Estimates for ideal, clean interfaces

formula  method  work of separation [J/m^2]
BaZnOS(010) [Cmcm] with a CdSe(100) [F$\bar{4}$3m] overlayer  ML-estimated r2SCAN+rVV10  0.5
SrO(100) [Fm$\bar{3}$m] with a Ba$_3$In$_2$O$_6$(001) [I4/mmm] overlayer  ML-estimated r2SCAN+rVV10  0.5